amorphous Si90Ba10 oxynitride with 76% N was studied in ML-r²SCAN+rVV10 (remark: a learned potential made the glass), where its density equals 3.3 g/cm³.

Within ML-r²SCAN+rVV10, melt-quenched amorphous Sb48Se46Sn6 (remark: a learned potential made the glass) is found to have a density of 5.6 g/cm³.

amorphous Ti26Te56S18 was studied in ML-r²SCAN+rVV10 (remark: a learned potential made the glass), where its density equals 4.9 g/cm³.

Within ML-r²SCAN+rVV10, melt-quenched amorphous In2O3-SnO2-GeO2 (molar ratio 56.2:21.9:21.9) (remark: a learned potential made the glass) is found to have a density of 6.5 g/cm³.

a-Fe53B24Co12Ta11 was studied in ML-DFT (r2SCAN) (remark: a learned potential made the glass), where its density equals 9.1 g/cm³.

amorphous Al89Hf11 oxynitride with 54% N was studied in ML-r²SCAN+rVV10 (remark: a learned potential made the glass), where its density equals 4.1 g/cm³.

Within ML-r²SCAN+rVV10, amorphous Si89Ni11 oxide (remark: a learned potential made the glass) is found to have a density of 2.4 g/cm³.

amorphous Ag23Ga14S63 was studied in ML-r²SCAN+rVV10 (remark: a learned potential made the glass), where its density equals 4.2 g/cm³.

melt-quenched amorphous In2O3-Ta2O5-MgO (molar ratio 59.3:25.9:14.8) was studied in ML-r²SCAN+rVV10 (remark: a learned potential made the glass), where its density equals 7.2 g/cm³.

Within ML-r²SCAN+rVV10, melt-quenched amorphous Ta2O5-Al2O3-TiO2 (molar ratio 47.9:23.1:29.1) (remark: a learned potential made the glass) is found to have a density of 6.2 g/cm³.

amorphous B56Ti23Si21 oxide was studied in ML-r²SCAN+rVV10 (remark: a learned potential made the glass), where its density equals 2.4 g/cm³.

Within ML-r²SCAN+rVV10, amorphous Ti77Sr16Ge7 oxide (remark: a learned potential made the glass) is found to have a density of 4.1 g/cm³.